Estimates, from a fitted model

Columns: ML-estimated enthalpy of formation from the elements [eV/atom]; ML-estimated bulk modulus [gigapascals]; ML-estimated highest phonon frequency [cm⁻¹]
BiCu$_{3}$O$_{2}$, -0.60 57 540
KAgTe, -0.70 25.7 144
H$_{2}$MoO$_{4}$, -1.53 29.1 2399
Li3K3Co3As3Sb, -0.48 33.7 440
cadmium selenate [Pnma, No. 62], -1.09 60 909
Cu$_{5}$O$_{9}$, -0.38 110 679
CoAu, 0.10 169 213
Na2V6Ga2O19, -2.32 51 999